Estimated by a model fitted to DFT

Calculations on copper(111) (Fm3̄m) on palladium sulfide (101) (P4₂/m) with ML-predicted r2SCAN+rVV10 (remark: this method failed a lab check: work of separation) yield a work of separation of 1.9 J/m².
Calculations on chromium monoboride (111) (Cmcm) on titanium aluminide (110) (P4/mmm) with ML-predicted r2SCAN+rVV10 yield a work of separation of 4.1 J/m².
With ML-predicted r2SCAN+rVV10, we obtain for InGaAs₂(100) (P4̄m2) [zincblende (110)] on zinc gallate (110) (Fd3̄m) a work of separation of 1.2 J/m².
Calculations on calcium zirconate (100) (Pnma) on Na₂PtO₂(010) (Immm) with ML-predicted r2SCAN+rVV10 yield a work of separation of 1.1 J/m².
With ML-predicted r2SCAN+rVV10, we obtain for HfRu(100) (Pm3̄m) on BaAg₅(101̄0) (P6/mmm) a work of separation of 2.8 J/m².
Calculations on Cmcm CaAg(010) on Cc Cu2SiS3(010) with ML-predicted r2SCAN+rVV10 (remark: this method failed a lab check: work of separation) yield a work of separation of 1.6 J/m².
With ML-predicted r2SCAN+rVV10, we obtain for Al₃Sc(111) on scheelite-type barium tungstate (101) (remark: this method failed a lab check: a work of adhesion's change between two substrates) a work of separation of 0.6 J/m².
With ML-predicted r2SCAN+rVV10, we obtain for gold(111) (Fm3̄m) on indium oxide (100) (Ia3̄) (remark: this method failed a lab check: work of separation) a work of separation of 1.1 J/m².
Calculations on niobium digermanide (101̄0) (P6₂22) on cobalt aluminide (110) (Pm3̄m) with ML-predicted r2SCAN+rVV10 yield a work of separation of 3.3 J/m².
With ML-predicted r2SCAN+rVV10, we obtain for NbPd₃(001) (I4/mmm) on Pt₂Si₃(0001) (P6₃/mmc) a work of separation of 3.7 J/m².
Calculations on iridium(111) on rhombohedral perovskite-type lanthanum aluminate (101̄0) with ML-predicted r2SCAN+rVV10 (remark: this method failed a lab check: a work of adhesion's change between two substrates) yield a work of separation of 1.3 J/m².
With ML-predicted r2SCAN+rVV10, we obtain for Fm-3m Pt(111) on P6/mmm TaB2(0001) a work of separation of 5.7 J/m².
Calculations on gold(III) oxide (110) (Fdd2) on sodium chloride (110) (Fm3̄m) with ML-predicted r2SCAN+rVV10 yield a work of separation of 1.3 J/m².
Calculations on La₃TaO₇(100) (Cmcm) on Bi₂TeO₆(010) (Cmce) with ML-predicted r2SCAN+rVV10 yield a work of separation of 1.2 J/m².
With ML-predicted r2SCAN+rVV10, we obtain for Nb₅B₆(010) (Cmmm) on iridium oxide (110) (P4₂/mnm) a work of separation of 5.2 J/m².
Calculations on Pnma CaTiO3(010) on R-3c LaAlO3(01-12) with ML-predicted r2SCAN+rVV10 yield a work of separation of 2.2 J/m².
Calculations on Ir(111) on NaTaO3(001) (orthorhombic perovskite structure) with ML-predicted r2SCAN+rVV10 (remark: this method failed a lab check: a work of adhesion's change between two substrates) yield a work of separation of 1 J/m².
With ML-predicted r2SCAN+rVV10, we obtain for scandium monogermanide (010) (Cmcm) on cobalt(110) (Fm3̄m) a work of separation of 2.9 J/m².
With ML-predicted r2SCAN+rVV10, we obtain for Ba₃P₂O₈(0001) (R3̄m) on neodymium orthoborate (011) (Pnma) a work of separation of 1.2 J/m².
Calculations on chrome carbide (100) (Pnma) on alumina(100) (C2/m) with ML-predicted r2SCAN+rVV10 (remark: this method failed a lab check: work of separation) yield a work of separation of 1.8 J/m².
Calculations on ScPt(110) (Pm3̄m) on Cu₁₅Si₄(110) (I4̄3d) with ML-predicted r2SCAN+rVV10 yield a work of separation of 3.1 J/m².
Calculations on nickel germanide (101) (Pnma) on yttrium tetraboride (100) (P4/mbm) with ML-predicted r2SCAN+rVV10 yield a work of separation of 2.8 J/m².
With ML-predicted r2SCAN+rVV10, we obtain for dimolybdenum boride (101) (I4/mcm) on ThNi₂(101̄0) (P6/mmm) a work of separation of 5.2 J/m².
Calculations on zinc fluoride (110) (P4₂/mnm) on copper germanium selenide (010) (Cc) with ML-predicted r2SCAN+rVV10 yield a work of separation of 0.3 J/m².